Estimated by a model fitted to DFT

α-quartz SiO2, O vacancy with the N interstitial as its nearest neighbour by surrogate HSE06 → binding energy (positive if they attract) (between neutral defects) 2.31 eV
silicon, nearest-neighbor pair of a Li_i interstitial and substitutional P on the Si sublattice by surrogate HSE06 → association energy for P_Si(+1) + Li_i(+1) → P_Si–Li_i(+2) -0.55 eV
4H-carborundum, complex formed by a sulfur substitutional on silicon and a vanadium substitutional on silicon by estimated HSE06 → binding energy Eb (> 0 is attractive) for n-type limit, EF = Ec 0.56 eV
wurtzite ZnO, Ba in place of one Zn atom paired with F on the O site by surrogate HSE06 → energy lowering upon pairing, Ba_Zn(0) + F_O(+1) → Ba_Zn–F_O(+1) 0.37 eV
bulk 2H-WS2, C in place of one S atom next to P at a W site by ML-estimated HSE06 → binding energy of the pair in charge state -1 0.28 eV
wurtzite GaN, Mg_Ga-Co_i pair by surrogate HSE06 → binding energy with pair and constituents neutral 3.84 eV
zinc-blende SiGe [F-43m], complex of B at a site normally held by Si and Al occupying one Si site at nearest-neighbour separation, an ordered alloy by ML-HSE06 → binding energy of the -2 complex -0.28 eV
zinc-blende GaSb, 1NN complex of a single Zn atom replacing Ga with the Sn-on-Ga substitution by ML-predicted HSE06 → binding energy with pair and constituents neutral 0.98 eV
monoclinic ZrO2 [P21/c], single Li atom replacing Zr directly beside interstitial H by estimated HSE06 → binding energy at E_F = the conduction band's bottom -0.26 eV
2H-WSe2 [P63/mmc], Ca_W-Cr_i complex by ML-predicted HSE06 → reaction energy gain for Ca_W(-2) + Cr_i(+2) → Ca_W–Cr_i(0) 2.05 eV
hexagonal La2O3, Ge_La-Sn_La complex by estimated HSE06 → pair binding energy (Ge_La(-1) + Sn_La(+1) → Ge_La–Sn_La(0)) 0.43 eV
InGaZnO4 [P2/m], Al_In-Na_i complex, an ordered alloy by ML-estimated HSE06 → binding energy (positive if they attract) (Al_In(0) + Na_i(+1) → Al_In–Na_i(+1)) 0.16 eV
anatase TiO2, Ca on Ti's site next to Hf on Ti's site by ML-estimated HSE06 → complex binding energy with E_F at the conduction band's bottom -0.06 eV
bixbyite In2O3 [Ia-3], S_O-Zn_In complex by ML-predicted HSE06 → energy released by the reaction S_O(+2) + Zn_In(-1) → S_O–Zn_In(+1) 1.71 eV
monoclinic HfO2 [P21/c], interstitial Co directly beside substitutional Si on the Hf site by surrogate HSE06 → binding energy (positive if they attract) (Si_Hf(-2) + Co_i(-1) → Si_Hf–Co_i(-3)) 0.85 eV
rhombohedral perovskite LaAlO3, Ag substituting for La with one Li atom in place of a host Al atom as its nearest neighbour by ML-HSE06 → binding energy of the pair in charge state +1 0.98 eV
theta-Al2O3, substitutional F on the O sublattice next to Ti on the Al site by ML-HSE06 → pair binding energy at total charge -2 0.59 eV
wurtzite AlN, B on the Al site paired with a Cr_i interstitial by surrogate HSE06 → association energy for B_Al(0) + Cr_i(-1) → B_Al–Cr_i(-1) 1.32 eV
rutile SnO2, Nb replacing a Sn atom next to a Sn atom occupying an O site by ML-predicted HSE06 → binding energy at E_F = mid-gap -0.21 eV
cubic Sc2O3 [Ia-3], V_Sc vacancy beside a Ge atom occupying a Sc site by ML-estimated HSE06 → energy gain upon Ge_Sc(+1) + v_Sc(+1) → Ge_Sc–v_Sc(+2) 0.55 eV
beta-Ga2O3 [C2/m], As on Ga's site next to Zn on Ga's site by surrogate HSE06 → pair binding energy for a Fermi level at the conduction band's bottom 0.1 eV
Hf0.5Zr0.5O2 in hafnia's polar orthorhombic form, with Hf and Zr in alternate (001) planes, P_Zr substitutional defect adjacent to a single Si atom replacing Hf by surrogate HSE06 → binding energy (positive if they attract) (P_Zr(+1) + Si_Hf(+1) → P_Zr–Si_Hf(+2)) 0.79 eV
2H-MoS2, single P atom replacing S paired with a single Ga atom replacing Mo at nearest-neighbour distance by surrogate HSE06 → binding energy (attraction positive) for Ga_Mo(0) + P_S(-1) → Ga_Mo–P_S(-1) 0.64 eV
zircon, ZrSiO4, Co at an interstitial site next to Li occupying one Zr site by ML-estimated HSE06 → binding energy in the neutral charge state 9.17 eV
orthorhombic Si2N2O, Zn substituting for Si immediately neighbouring the Cu_i defect by estimated HSE06 → binding energy (positive if they attract) (Zn_Si(-2) + Cu_i(+1) → Zn_Si–Cu_i(-1)) 2.25 eV
fluorite CaF2, C on F's site next to La on Ca's site by estimated HSE06 → binding energy (positive if they attract) (C_F(0) + La_Ca(+1) → C_F–La_Ca(+1)) 0.52 eV
zinc-blende GaAs, substitutional Mg on the Ga site as a nearest neighbour of the F_As substitutional defect by ML-predicted HSE06 → binding energy evaluated at the conduction band's bottom 1.04 eV
hafnon, HfSiO4, Sc occupying one Hf site directly beside Al on the Hf sublattice by ML-predicted HSE06 → binding energy of the pair in charge state 0 0.76 eV
zinc-blende CdTe, nearest-neighbour configuration of I occupying one Te site and one As atom in place of a host Te atom by ML-estimated HSE06 → charge-conserving binding energy for As_Te(+1) + I_Te(+1) → As_Te–I_Te(+2) -0.01 eV
zinc-blende ZnS, V_Zn vacancy next to an extra, interstitial Li atom by ML-estimated HSE06 → binding energy in the neutral charge state 3.64 eV
B1 MgO, complex of an Al_Mg substitution and a Mn atom at an interstitial site by surrogate HSE06 → neutral complex dissociation energy 1.22 eV
diamond-cubic Ge [Fd-3m], complex of an extra Li atom between lattice sites and a single H interstitial at nearest-neighbour separation by surrogate HSE06 → binding energy (positive if they attract) (between neutral defects) 1.44 eV